Machine-learning estimates, not calculations

Within surrogate HSE, interstitial Li next to interstitial N in wurtzite ZnO (P63mc) is found to have an association energy (Liᵢ (q = +1) + Nᵢ (q = -1) -> (Liᵢ–Nᵢ) (q = 0), positive if bound) of 1.15 eV.

Within ML-HSE, a defect pair of zinc incorporated on the lanthanum sublattice and a missing aluminum atom in rhombohedral perovskite AlLaO₃ is found to have an association energy (Zn_La (q = -1) + v_Al (q = +1) -> (Zn_La–v_Al) (q = 0), positive if bound) of 0.92 eV.

Within ML-HSE, a defect pair of a substitutional aluminum impurity and a nitrogen interstitial defect in Si is found to have an association energy (neutral pair from neutral constituents, positive if bound) of 1.64 eV.

Cl on O's site next to Nb on Ga's site in β-Ga2O3 (C2/m) was studied in ML-predicted HSE, where its association energy (Cl_O (q = +1) + Nb_Ga (q = +2) -> (Cl_O–Nb_Ga) (q = +3), positive if bound) equals -1 eV.

Within ML-predicted HSE, a defect pair of lanthanum incorporated on the gallium sublattice and a fluorine interstitial defect in GaN is found to have an association energy (neutral pair from neutral constituents, positive if bound) of 0.85 eV.

A defect pair of aluminum incorporated on the hafnium sublattice and a nitrogen interstitial defect in monoclinic HfO₂ (P2₁/c) was studied in estimated HSE, where its association energy (Al_Hf (q = -1) + Nᵢ (q = -1) -> (Al_Hf–Nᵢ) (q = -2), positive if bound) equals 0.33 eV.

A defect pair of germanium incorporated on the zirconium sublattice and lutetium incorporated on the zirconium sublattice in ordered Hf₀.₅Zr₀.₅O₂ (Pc) (compositionally ordered alloy) was studied in ML-predicted HSE, where its association energy (Ge_Zr (q = 0) + Lu_Zr (q = -1) -> (Ge_Zr–Lu_Zr) (q = -1), positive if bound) equals 0.15 eV.

A defect pair of chlorine incorporated on the arsenic sublattice and a lithium interstitial defect in AlAs was studied in ML-HSE, where its association energy (Cl_As (q = 0) + Liᵢ (q = +1) -> (Cl_As–Liᵢ) (q = +1), positive if bound) equals 0.33 eV.

Within ML-predicted HSE, a defect pair of manganese incorporated on the tin sublattice and a missing tin atom in alpha-SnO (P4/nmm) is found to have an association energy (Mn_Sn (q = +1) + v_Sn (q = -2) -> (Mn_Sn–v_Sn) (q = -1), positive if bound) of 0.73 eV.

A defect pair of sodium incorporated on the boron sublattice and zinc incorporated on the boron sublattice in hexagonal BN was studied in surrogate HSE, where its association energy (Na_B (q = 0) + Zn_B (q = +1) -> (Na_B–Zn_B) (q = +1), positive if bound) equals 1.82 eV.

Within ML-estimated HSE, a defect pair of a substitutional zinc impurity and a substitutional zinc impurity in Ge is found to have an association energy (Zn_Ge (q = -2) + Zn_Ge (q = -2) -> (Zn_Ge–Zn_Ge) (q = -4), positive if bound) of -1.45 eV.

Within ML-HSE, F on O's site next to Li on Ti's site in tetragonal SrTiO3 (I4/mcm) is found to have an association energy (F_O (q = +1) + Li_Ti (q = -3) -> (F_O–Li_Ti) (q = -2), positive if bound) of 0.36 eV.

Within ML-predicted HSE, Y on Si's site next to interstitial H in α-quartz SiO2 (P3221) is found to have an association energy (Y_Si (q = -1) + Hᵢ (q = +1) -> (Y_Si–Hᵢ) (q = 0), positive if bound) of 2.27 eV.

Within ML-HSE, a defect pair of chlorine incorporated on the oxygen sublattice and sulfur incorporated on the oxygen sublattice in cuprite Cu₂O is found to have an association energy (Cl_O (q = +1) + S_O (q = 0) -> (Cl_O–S_O) (q = +1), positive if bound) of -0.02 eV.

Sc on Si's site next to Zr on Si's site in 4H-SiC (P63mc) was studied in surrogate HSE, where its association energy (Sc_Si (q = -1) + Zr_Si (q = 0) -> (Sc_Si–Zr_Si) (q = -1), positive if bound) equals 0.01 eV.

Within surrogate HSE, a defect pair of carbon incorporated on the germanium sublattice and sulfur incorporated on the oxygen sublattice in hexagonal GeO₂ is found to have an association energy (neutral pair from neutral constituents, positive if bound) of 0.92 eV.